Calculated results with some random noise added

{"formula": "SiC", "sg": "F-43m", "case": "Ge migration by the interstitial mechanism, 3C, charge 0", "xc": "approximate HSE06", "migration barrier (in all three dimensions) [eV]": 2.19}
{"formula": "BeO", "sg": "P63mc", "case": "K migration by the interstitial mechanism, wurtzite, charge +1", "xc": "approximate r²SCAN", "migration barrier (within the (0 0 1) plane) [eV]": 1.34}
{"formula": "bulk 2H-tungsten diselenide", "case": "Ta_i diffusion, neutral charge state, unpaired electrons: 5", "xc": "approximate r²SCAN", "remark": "If the spin changes on the way, to 1 unpaired electrons, the barrier in r2SCAN could be as low as 1.43 eV; If the spin changes on the way, to 3 unpaired electrons, the barrier in r2SCAN in the smaller cell could be as low as 1.36 eV", "migration barrier (within the (0 0 1) plane) [eV]": 1.71}
{"formula": "wurtzite gallium nitride", "case": "Pt_i diffusion, neutral charge state", "xc": "approximate r²SCAN", "migration barrier (within the (0 0 1) plane) [eV]": 1.64}
{"formula": "orthorhombic yttrium fluoride", "case": "Au_i diffusion, 1- charge state", "xc": "approximate r²SCAN", "migration barrier (in all three dimensions) [eV]": 0.93}
{"formula": "hexagonal lanthanum oxide", "case": "Mn_i diffusion, 3+ charge state, unpaired electrons: 4", "xc": "approximate HSE06", "remark": "The lowest form's or the saddle's largest moves, in the smaller cell and then in HSE06, add up to over 0.8 Å, so HSE06's value is less sure", "migration barrier (within the (0 0 1) plane) [eV]": 1.17}
{"formula": "LaAlO3", "sg": "R-3c", "case": "Ru migration by the interstitial mechanism, rhombohedral, charge +1, unpaired electrons: 1", "xc": "approximate r²SCAN", "migration barrier (in all three dimensions) [eV]": 2.73}
{"formula": "ZrSiO4", "sg": "I41/amd", "case": "W migration by the interstitial mechanism, zircon-type, charge +6", "xc": "approximate r²SCAN", "migration barrier (along [0 0 1]) [eV]": 1.19}
{"formula": "monoclinic zirconia", "case": "Ag_i diffusion, 1+ charge state", "xc": "approximate r²SCAN", "migration barrier (in all three dimensions) [eV]": 2.37}
{"formula": "diamond-cubic silicon", "case": "vacancy-assisted diffusion of substitutional oxygen on silicon sites, neutral charge state, unpaired electrons: 2", "xc": "approximate r²SCAN", "remark": "If the spin changes on the way, to 0 unpaired electrons, the barrier in r2SCAN could be as low as 1.97 eV; If the spin changes on the way, to 0 unpaired electrons, the barrier in HSE06 could be as low as 2.16 eV; In r2SCAN, in the smaller cell, this record's own spin lies at only 1.89 eV at the highest saddle of the path with 0 unpaired electrons", "migration barrier (in all three dimensions) [eV]": 2.13}
{"formula": "zinc-blende ZnSe", "case": "Fe_i diffusion, 1+ charge state, unpaired electrons: 3", "xc": "approximate r²SCAN", "remark": "The search reached its limit of time before it had tried every likely hop, so a lower path is likelier than usual", "migration barrier (in all three dimensions) [eV]": 0.07}
{"formula": "bixbyite yttrium oxide", "case": "S_i diffusion, 2- charge state", "xc": "approximate HSE06", "remark": "In r2SCAN a form with the displaced host atom further from the guest, or the host further rearranged, lies up to 1.1 eV below the lowest compact form", "migration barrier (in all three dimensions) [eV]": 1.17}
{"formula": "bulk 2H-molybdenum disulfide", "case": "interstitial vanadium diffusion, 2+ charge state, unpaired electrons: 3", "xc": "approximate r²SCAN", "remark": "r2SCAN's barrier changed by -0.14 eV from the smaller supercell to the larger, so it may not be converged in the cell's size", "migration barrier (within the (0 0 1) plane) [eV]": 1.36}
{"formula": "HfO2", "sg": "P21/c", "case": "W migration by the vacancy mechanism, monoclinic, on Hf's site, paired with a vacancy of Hf, charge -2", "xc": "approximate r²SCAN", "remark": "The r2SCAN search in the smaller supercell gave a path whose top lies 0.2 eV above this path's highest saddle in that same cell", "migration barrier (along [0 0 1]) [eV]": 3.72}
{"formula": "Ga2O3", "sg": "C2/m", "case": "Cl migration by the interstitial mechanism, β-phase, charge +1", "xc": "approximate HSE06", "migration barrier (along [0 1 0]) [eV]": 0.48}
{"formula": "AlAs", "sg": "F-43m", "case": "N migration by the vacancy mechanism, zinc-blende, on As's site, paired with a vacancy of As, charge -1", "xc": "approximate HSE06", "migration barrier (in all three dimensions) [eV]": 2.77}
{"formula": "LiTaO3", "sg": "R3c", "case": "Mo migration by the interstitial mechanism, rhombohedral, charge +6", "xc": "approximate r²SCAN", "remark": "In r2SCAN the search met a form with two or more host atoms on other elements' sites, 2.7 eV under the path's top; The lowest form's or the saddle's largest moves, in the smaller cell and then in HSE06, add up to over 0.8 Å, so HSE06's value is less sure", "migration barrier (within the (0 0 1) plane) [eV]": 4.23}
{"formula": "garnet YAG", "case": "Mg_i diffusion, 2+ charge state", "xc": "approximate r²SCAN", "migration barrier (in all three dimensions) [eV]": 0.86}
{"formula": "ordered zinc-blende SiGe", "case": "K_i diffusion, 1+ charge state", "xc": "approximate HSE06", "migration barrier (in all three dimensions) [eV]": 2.06}
{"formula": "corundum alumina", "case": "Si_i diffusion, 4+ charge state", "xc": "approximate HSE06", "remark": "r2SCAN's barrier changed by +0.51 eV from the smaller supercell to the larger, so it may not be converged in the cell's size", "migration barrier (in all three dimensions) [eV]": 3.21}
{"formula": "zinc-blende ZnS", "case": "Pd_i diffusion, neutral charge state", "xc": "approximate HSE06", "migration barrier (in all three dimensions) [eV]": 0.29}
{"formula": "SrTiO3", "sg": "I4/mcm", "case": "Mn migration by the interstitial mechanism, tetragonal, charge +3, unpaired electrons: 4", "xc": "approximate HSE06", "migration barrier (in all three dimensions) [eV]": 1.49}
{"formula": "ZnO", "sg": "P63mc", "case": "Sc migration by the vacancy mechanism, wurtzite, on Zn's site, paired with a vacancy of Zn, charge -1", "xc": "approximate HSE06", "migration barrier (within the (0 0 1) plane) [eV]": 1.17}
{"formula": "hexagonal boron nitride", "case": "Na_i diffusion, 1+ charge state", "xc": "approximate r²SCAN", "migration barrier (within the (0 0 1) plane) [eV]": 0.32}